Rough figures, taken from calculations and perturbed at random

{"formula": "rutile SnO₂", "case": "Ru interstitial migration, 3+ charge state, unpaired electrons: 1", "xc": "approximate r²SCAN", "remark": "r2SCAN's barrier changed by -0.32 eV from the smaller supercell to the larger, so it may not be converged in the cell's size; If the spin changes on the way, to 3 unpaired electrons, the barrier in r2SCAN could be as low as 1.95 eV; If the spin changes on the way, to 3 unpaired electrons, the barrier in HSE06 could be as low as 2.03 eV", "Em along [1 -1 0] [eV]": 2.04}
{"formula": "TiO2", "sg": "I41/amd", "case": "Ru migration by the interstitial mechanism, anatase, charge +2", "xc": "approximate HSE06", "energy barrier for three-dimensional migration [eV]": 1.44}
{"formula": "BN", "sg": "F-43m", "case": "Ga migration by the vacancy mechanism, zinc-blende, on B's site, paired with a vacancy of B, charge -3", "xc": "approximate r²SCAN", "energy barrier for three-dimensional migration [eV]": 3.08}
{"formula": "zircon-type ZrSiO₄", "case": "As interstitial migration, 1- charge state", "xc": "approximate r²SCAN", "Em along [0 0 1] [eV]": 0.24}
{"formula": "α-quartz GeO₂", "case": "La interstitial migration, 3+ charge state", "xc": "approximate HSE06", "Em along [0 0 1] [eV]": 0.14}
{"formula": "tetragonal TiSrO₃", "case": "S interstitial migration, neutral charge state", "xc": "approximate HSE06", "energy barrier for three-dimensional migration [eV]": 0.89}
{"formula": "Ga2O3", "sg": "C2/m", "case": "Hf migration by the vacancy mechanism, β-phase, on Ga's site, paired with a vacancy of Ga, charge -2", "xc": "approximate r²SCAN", "remark": "r2SCAN's barrier changed by -0.35 eV from the smaller supercell to the larger, so it may not be converged in the cell's size", "Em along [0 1 0] [eV]": 2.41}
{"formula": "WS2", "sg": "P63/mmc", "case": "C migration by the interstitial mechanism, bulk 2H, charge 0", "xc": "approximate r²SCAN", "2D migration barrier in the (0 0 1) plane [eV]": 2.69}
{"formula": "Cu", "sg": "Fm-3m", "case": "He migration by the interstitial mechanism, fcc", "xc": "approximate r²SCAN", "energy barrier for three-dimensional migration [eV]": 0.62}
{"formula": "bixbyite In₂O₃", "case": "Mg interstitial migration, 2+ charge state", "xc": "approximate r²SCAN", "energy barrier for three-dimensional migration [eV]": 1.02}
{"formula": "zinc-blende GaP", "case": "vacancy-mediated As diffusion on the P sublattice, 1+ charge state", "xc": "approximate HSE06", "energy barrier for three-dimensional migration [eV]": 3.12}
{"formula": "rhombohedral AlLaO₃", "case": "Ag interstitial migration, 1+ charge state", "xc": "approximate r²SCAN", "energy barrier for three-dimensional migration [eV]": 1.73}